Neural-network predictions.

Q: What does ML-r2SCAN+U give for a (1$\bar{1}$1)-oriented surface of SnW$_3$(PO$_4$)$_6$ (P1) (from the bulk band edges)?
A: The ionization potential is 7.12 eV.

Task: estimate the ML-r2SCAN+rVV10 result for the (100) surface of CaYLiTe3 (P21/m) (from the bulk band edges).
Answer: ionization potential 5.38 eV

Q: What does ML-HSE06 give for a (10$\bar{1}$0)-oriented surface of Tb$_3$WO$_6$(AlO$_3$) (P6$_3$) (from the bulk band edges) (remark: 4f levels left out)?
A: The ionization potential is 8.13 eV.

Q: What does ML-r2SCAN+rVV10 give for the (210) surface of NaInSb3As (Pnma) (from the bulk band edges)?
A: The ionization potential is 4.47 eV.

Task: estimate the ML-HSE06 result for a (101)-oriented surface of ordered Sr$_{0.2}$Ca$_{0.8}$Se (P1) (from the bulk band edges).
Answer: ionization potential 5.17 eV

Task: estimate the ML-HSE06 result for a (121)-oriented surface of Li$_2$PtO$_5$ (Imm2) (from the bulk band edges).
Answer: ionization potential 7.18 eV

Q: What does ML-HSE06 give for the (11-26) surface of LaAuO2 (R-3m) (from the bulk band edges)?
A: The ionization potential is 5.33 eV.

Q: What does ML-HSE06 give for a (100)-oriented surface of Rb$_2$SiF$_6$ (Fm$\bar{3}$m) (from the bulk band edges)?
A: The ionization potential is 8.98 eV.